{"formula": "amorphous SiO2–MgO–TiO2–SrO (47 mol% SiO2, 18 mol% MgO, 18 mol% TiO2, 17 mol% SrO)", "xc": "ML-DFT (r2SCAN)", "remark": "a learned potential made the glass", "per-atom formation energy [eV atom⁻¹]": -3.07}
{"formula": "C13H13F2IN2", "sg": "P-1", "xc": "ML-r²SCAN+rVV10", "modulus of elasticity in shear [GPa]": 4.62}
{"formula": "C13H9NOS(110) surface", "sg": "P2_1", "xc": "ML-DFT (r2SCAN)", "ionisation energy [eV]": 5.37}
{"formula": "barium cadmium iodide (BaCd2I6)", "sg": "P-31m", "case": "(11-22) facet", "xc": "ML-DFT (r2SCAN)", "specific surface energy [J m-2]": 0.14}
{"formula": "Sm3YPt4O14", "sg": "R-3m", "xc": "ML-r²SCAN+rVV10", "modulus of elasticity in shear [GPa]": 100}
{"formula": "fcc Al (111) contact on tetragonal Sr4P2O (001), coincidence cell 3", "xc": "ML-r²SCAN+rVV10 with HSE06 band edges", "remark": "this method failed a lab check", "n-type barrier height [eV]": 0.45}
{"formula": "a-HfO2 covered by crystalline OsW", "xc": "ML-DFT (r2SCAN)", "remark": "a learned potential made the glass; this method failed a lab check", "gate electrode EWF [eV]": 4.30}
{"formula": "Na-Ca-Sr-Mn compound NaCaSr4Mn4", "sg": "P4/mmm", "xc": "ML-DFT (r2SCAN)", "modulus of elasticity in shear [GPa]": 11.2}
{"formula": "GaP3O9", "sg": "P-62m", "xc": "ML-r²SCAN, quasi-harmonic to first order", "r2SCAN-calculated average linear thermal expansivity at T = 300 K [ppm/K]": 4.4}
{"formula": "thorium nitride (Th4N5)", "sg": "I4/m", "xc": "ML-DFT (PBEsol)", "intrinsic resistivity at 300 K [μΩ·cm]": 54}
{"formula": "La-Cd compound LaCd", "sg": "Pm-3m", "case": "Cd and La on each other's sites, charge: 0", "xc": "ML-DFT (r2SCAN)", "close anti-site pair energy [eV]": 1.50}
{"formula": "In0.1875Al0.8125As0.625P0.375/In0.25Al0.75As0.375P0.625 heterojunction on a (001) In0.125Ga0.875As substrate", "xc": "ML-HSE06+SOC", "remark": "this method failed a lab check", "conduction band discontinuity ΔEc (positive if higher in In0.25Al0.75As0.375P0.625) [eV]": -0.06}
{"formula": "Th2H2TeSe2", "sg": "R-3m", "xc": "ML-r²SCAN+rVV10", "hole effective mass mp* [m_e]": 1.27}
{"formula": "C4H4Br2O4(011) surface", "sg": "P2_1/c", "case": "from the bulk band edges", "xc": "ML-DFT (r2SCAN)", "ionisation energy [eV]": 6.72}
{"formula": "Y-Cd-Co-Ni compound Y3Cd8CoNi", "sg": "P2/c", "xc": "ML-DFT (r2SCAN)", "Drude plasma energy ħΩ_p [eV]": 2.79}
{"formula": "K2Mg3SiP4", "sg": "Ibam", "case": "silicon on the magnesium site (SiMg), in the growth limit that most favours this defect", "xc": "ML-r²SCAN with HSE06 band edges", "remark": "further charges may be stable", "E_form (EF at midgap) [eV]": 1.08}
{"formula": "LaPt2 in contact with diamond (110)", "xc": "ML-r²SCAN with HSE06 band edges", "remark": "this method failed a lab check", "n-type barrier height [eV]": 4.01}
{"formula": "AgAlTeS", "sg": "I2_12_12_1", "case": "silver monovacancy (VAg)", "xc": "ML-DD-RSH-CAM", "remark": "further charges may be stable", "E(−/0) - E_VBM [eV]": 0.18}
{"formula": "La (001)/ZrC (001)", "xc": "ML-r²SCAN+rVV10", "remark": "this method failed a lab check", "ideal work of separation (W_sep) [J m-2]": 2.00}
{"formula": "ZnMnSiO4", "sg": "Pnma", "xc": "ML-r²SCAN+U and PBEsol+U", "total (electronic + ionic) dielectric constant": 10.5}
{"formula": "amorphous SrO–SiO2 (58 mol% SrO, 42 mol% SiO2)", "xc": "an ML model of a learned potential", "dens. [g/cm^3]": 3.77}
{"formula": "titanium zinc nitride (Ti3ZnN)", "sg": "Pm-3m", "xc": "ML-DFT (r2SCAN)", "modulus of elasticity in shear [GPa]": 99}
{"formula": "GaAsSb (Sb content 93.75%)/InAlP (In content 81.25%) heterojunction on a (001) GaSb substrate", "xc": "ML-HSE06+SOC", "remark": "this method failed a lab check", "valence band discontinuity ΔEv (positive if higher in GaAs0.0625Sb0.9375) [eV]": 0.82}
{"formula": "SrYON", "sg": "Pbcm", "xc": "ML-DFT (r2SCAN)", "hole effective mass mp* [m_e]": 0.93}
{"formula": "amorphous SiO2/HfO2 with a mixed-oxide dipole layer (75% Ho, 25% Gd)", "xc": "ML-DFT (r2SCAN)", "remark": "a learned potential made the glass; this method failed a lab check; the HfO2 is largely crystalline", "ΔVth [V]": -0.367}
{"formula": "La3AgSnS7", "sg": "P63", "case": "Ag on La's site, in the growth that favours it most", "xc": "ML-r²SCAN with HSE06 band edges", "remark": "further charges may be stable", "E_form (EF at midgap) [eV]": 1.11}
{"formula": "amorphous SiO2/HfO2 interface with 10.9×10¹⁴ cations per cm² (50% Sc, 50% Ce) added as an oxide layer", "xc": "ML-DFT (r2SCAN)", "remark": "a learned potential made the glass; this method failed a lab check; the HfO2 is largely crystalline", "ΔVth [V]": -0.378}
{"formula": "GaAs/In0.0625Al0.625Ga0.3125As heterojunction on a (110) InP substrate", "xc": "ML-HSE06+SOC", "remark": "this method failed a lab check", "conduction band discontinuity ΔEc (positive if higher in In0.0625Al0.625Ga0.3125As) [eV]": 0.59}
{"formula": "hexagonal AlB2 (10-12) contact on cubic GaP (110)", "xc": "ML-r²SCAN+rVV10 with HSE06 band edges", "remark": "this method failed a lab check", "n-type barrier height [eV]": 1.16}
{"formula": "Tl4Tc2O9", "sg": "P-4m2", "xc": "ML-hybrid DFT (HSE06)", "total (electronic + ionic) dielectric constant": 16.9}
{"formula": "HgW2Se2S2(10-1) surface", "sg": "Pm", "case": "from the bulk band edges", "xc": "ML-hybrid DFT (HSE06)", "ionisation energy [eV]": 5.22}
{"formula": "manganese scandium titanium oxide (MnScTiO5)", "sg": "P2_1/m", "xc": "ML-r²SCAN+U", "modulus of elasticity in shear [GPa]": 62}